Machine-learning estimates, not calculations

According to estimated HSE06, substitutional beryllium on the boron site adjacent to substitutional gallium on the nitrogen site (BeB–GaN) in zinc-blende BN has a pair binding energy (positive means attraction) for Be(B)⁻ + Ga(N)³⁺ → (Be(B)–Ga(N))²⁺ of 3.14 eV.

According to ML-predicted HSE06, Si on Hf's site next to interstitial Na in HfO2 [Pca21] has a pair binding energy (positive means attraction) for Fermi level at the conduction band minimum of 0.26 eV.

According to ML-predicted HSE06, substitutional calcium on the indium site adjacent to substitutional titanium on the indium site (CaIn–TiIn) in bixbyite In₂O₃ has a pair binding energy (positive means attraction) for Ca(In)⁻ + Ti(In)⁺ → (Ca(In)–Ti(In))⁰ of 0.57 eV.

At the estimated HSE06 level, a copper interstitial defect adjacent to a vanadium interstitial defect in Si shows a pair binding energy (positive means attraction) for Fermi level at the conduction band minimum of 0.93 eV.

According to ML-estimated HSE06, a substitutional sulfur impurity adjacent to a nitrogen interstitial defect (S(Ge)–Nᵢ) in Ge has a pair binding energy (positive means attraction) for S(Ge)⁰ + Nᵢ⁰ → (S(Ge)–Nᵢ)⁰ of 1.42 eV.

According to ML-HSE06, substitutional tin on the silicon site adjacent to substitutional strontium on the silicon site (SnSi–SrSi) in beta-Si₃N₄ has a pair binding energy (positive means attraction) for Sn(Si)⁰ + Sr(Si)⁻ → (Sn(Si)–Sr(Si))⁻ of 0.18 eV.

At the surrogate HSE06 level, substitutional phosphorus on the silicon site adjacent to a lithium interstitial defect (P(Si)–Liᵢ) in 4H-SiC shows a pair binding energy (positive means attraction) for P(Si)⁺ + Liᵢ⁻ → (P(Si)–Liᵢ)⁰ of 0.97 eV.

At the ML-HSE06 level, substitutional lanthanum on the zirconium site adjacent to substitutional tungsten on the zirconium site (LaZr–WZr) in monoclinic ZrO₂ shows a pair binding energy (positive means attraction) for La(Zr)⁰ + W(Zr)²⁺ → (La(Zr)–W(Zr))²⁺ of 0.37 eV.

At the ML-predicted HSE06 level, substitutional silver on the gallium site adjacent to substitutional hafnium on the gallium site (AgGa–HfGa) in GaN shows a pair binding energy (positive means attraction) for Ag(Ga)²⁻ + Hf(Ga)⁺ → (Ag(Ga)–Hf(Ga))⁻ of 1.07 eV.

According to ML-HSE06, substitutional magnesium on the silicon site adjacent to a copper interstitial defect (Mg(Si)–Cuᵢ) in quartz (SiO₂) [P3₂21] has a pair binding energy (positive means attraction) for Mg(Si)⁰ + Cuᵢ⁺ → (Mg(Si)–Cuᵢ)⁺ of 2.98 eV.

According to ML-HSE06, substitutional silver on the hafnium site adjacent to an oxygen interstitial (Ag(Hf)–Oᵢ) in ordered Hf₀.₅Zr₀.₅O₂ [Pc] (ordered alloy) has a pair binding energy (positive means attraction) for Ag(Hf)⁻ + Oᵢ²⁺ → (Ag(Hf)–Oᵢ)⁺ of 1.53 eV.

According to ML-predicted HSE06, substitutional barium on the aluminum site adjacent to substitutional carbon on the nitrogen site (BaAl–CN) in AlN has a pair binding energy (positive means attraction) for neutral defects of 1.48 eV.

At the surrogate HSE06 level, substitutional beryllium on the gallium site adjacent to substitutional potassium on the indium site (BeGa–KIn) in CuAu-I ordered In₀.₅Ga₀.₅As [P4̄m2] (ordered alloy) shows a pair binding energy (positive means attraction) for Fermi level at the valence band maximum of 0.53 eV.

According to surrogate HSE06, a missing zinc atom adjacent to a fluorine interstitial defect (v(Zn)–Fᵢ) in ZnTe has a pair binding energy (positive means attraction) for v(Zn)⁻ + Fᵢ⁻ → (v(Zn)–Fᵢ)²⁻ of 0.05 eV.

At the ML-estimated HSE06 level, Al on C's site next to interstitial K in C [Fd-3m] shows a pair binding energy (positive means attraction) for Al(C)⁻ + Kᵢ⁺ → (Al(C)–Kᵢ)⁰ of 1.25 eV.

According to ML-predicted HSE06, substitutional arsenic on the oxygen site adjacent to substitutional germanium on the lanthanum site (AsO–GeLa) in hexagonal La₂O₃ [P3̄m1] has a pair binding energy (positive means attraction) for As(O)⁵⁺ + Ge(La)⁺ → (As(O)–Ge(La))⁶⁺ of 1.07 eV.

According to ML-predicted HSE06, substitutional gallium on the magnesium site adjacent to substitutional antimony on the magnesium site (GaMg–SbMg) in MgO has a pair binding energy (positive means attraction) for Ga(Mg)⁺ + Sb(Mg)²⁺ → (Ga(Mg)–Sb(Mg))³⁺ of -0.66 eV.

At the surrogate HSE06 level, substitutional arsenic on the oxygen site adjacent to substitutional boron on the cerium site (AsO–BCe) in ceria (CeO₂) shows a pair binding energy (positive means attraction) for As(O)³⁺ + B(Ce)⁻ → (As(O)–B(Ce))²⁺ of 3.37 eV.

At the surrogate HSE06 level, substitutional carbon on the aluminum site adjacent to substitutional calcium on the aluminum site (CAl–CaAl) in theta-Al₂O₃ [C2/m] shows a pair binding energy (positive means attraction) for neutral defects of 4.89 eV.

According to ML-HSE06, substitutional chlorine on the phosphorus site adjacent to substitutional silicon on the gallium site (ClP–SiGa) in GaP has a pair binding energy (positive means attraction) for neutral defects of 0.45 eV.

According to ML-estimated HSE06, substitutional niobium on the molybdenum site adjacent to a fluorine interstitial defect (Nb(Mo)–Fᵢ) in 2H-MoS₂ [P6₃/mmc] has a pair binding energy (positive means attraction) for Fermi level at the valence band maximum of 0.02 eV.

According to ML-HSE06, substitutional sulfur on the phosphorus site adjacent to a cobalt interstitial defect (S(P)–Coᵢ) in InP has a pair binding energy (positive means attraction) for Fermi level at the conduction band minimum of -0.34 eV.

At the ML-estimated HSE06 level, C on O's site next to interstitial Na in rutile GeO2 [P42/mnm] shows a pair binding energy (positive means attraction) for C(O)⁶⁺ + Naᵢ⁺ → (C(O)–Naᵢ)⁷⁺ of -1.54 eV.

According to ML-estimated HSE06, substitutional calcium on the zinc site adjacent to a sodium interstitial defect (Ca(Zn)–Naᵢ) in ZnO has a pair binding energy (positive means attraction) for Ca(Zn)⁰ + Naᵢ⁺ → (Ca(Zn)–Naᵢ)⁺ of 0.06 eV.